Estimates for ideal, clean interfaces

Q: What does ML-r2SCAN+rVV10 give for α-Ge3N4 (10-10) on a tetragonal LaOCl (001) substrate?
A: The interface separation energy is 0.3 J/m^2.

Q: What does ML-r2SCAN+rVV10 give for oP10-CrB4 (001) on a trigonal SrMg2N2 (10-11) substrate (remark: this method failed a lab check: work of separation)?
A: The interface separation energy is 1.5 J/m^2.